Neural-network predictions for materials that may not exist (not calculations)

compound  space group  method  estimated band gap [eV]
Ca₂BTi₃O₅P₃  R3, rhombohedral  ML-HSE06  1.4